## Fe1 In1 N5 Th3 (100) surface (space group C2/m, no. 12)
ML-RPBE results
ΔE_H (RPBE): -0.22 eV

## Ga2 Pa1 Si2 (0001) surface (space group P-3m1, no. 164)
an ML model of the study of adsorption in HSE06+D4 (starting from r2SCAN's structures) results
HSE06+D4 adsorption energy of hydrogen: -0.15 eV

## Co6 Sc1 Zr4 (130) surface (space group Cmcm, no. 63)
ML-RPBE results
ΔE_N (RPBE): -1.87 eV

## TaCNi2 (space group Cmcm), (021) surface
ML-RPBE results
ΔE_H (RPBE): -0.56 eV